Compound	Symmetry	System	Functional	Remark	Result
monoclinic La20PC3S4O12	C2/m	-	ML-DFT (r2SCAN)	-	reflectance at the dip minimum 13 %
rhombohedral La2RhGa7	R3m	-	ML-DFT (r2SCAN)	-	interband ε_2 at 1 eV 40
AgIn5S8	F-43m	F on S's site, in the growth that favours it most	ML-r²SCAN with HSE06 band edges	further charges may be stable	formation energy at the VBM for charge state -1 2.5 eV
rhombohedral Li4Zr2Ge3O12	R-3c	-	ML-r²SCAN shifted to the HSE06 gap	-	threshold energy for direct absorption of 10 per micrometer 6.9 eV
monoclinic VPt3	P21/m	-	ML-DFT (r2SCAN)	-	minimum plasma energy ħω_p 2.2 eV
monoclinic SrPbSiO5	C2/c	Sr-site vacancy (V_Sr)	ML-r²SCAN, against HSE06's band edges	-	deepest defect level measured from the nearest band edge 1.4 eV
Ba16Ta3NbPb4O32	Pm	-	ML-hybrid DFT (HSE06)	-	predicted minimum direct band gap with spin-orbit coupling 2.3 eV
Sr3CoTa2O9	P-3m1	-	ML-r²SCAN+U	-	stiffness matrix element C44 74 GPa
cubic Tm4Sb3	I-43d	-	ML-r²SCAN+rVV10	-	interband ε_2 at 1.5 eV 14
cubic La2Lu7Al9B7Ir21	Pm-3m	-	ML-DFT (r2SCAN)	-	speed of sound (transverse waves) 2.7 km s⁻¹
tetragonal TiPd6Au	P4/mmm	-	ML-DFT (r2SCAN)	-	ε′(633 nm) -7
rhombohedral Sc6RhO12	R-3	-	ML-DFT (r2SCAN)	-	cohesive energy E_c including the spin-orbit interaction 6.4 eV atom⁻¹